Formula & Theory & Remark & Result \\
\hline
largely disordered ZrZn gate on Al₂O₃ & ML-DFT (r2SCAN) & a learned potential made the glass & unrelaxed work of separation 3.07 J/m² \\
In0.5Ga0.5Sb/InAs0.75Sb0.25 on InP(110) & ML-HSE06 + spin-orbit coupling & this method failed a lab check & electron barrier from the first layer into the second -0.45 eV \\